| crystal | symmetry | case | theory | remark | E_form (E_F at midgap) [eV] |
|---|---|---|---|---|---|
| Mg2PaN3 | C2/c | interstitial Mg, in the growth that favours it most | ML-r2SCAN with HSE06 band edges | further charges may be stable | 1.46 |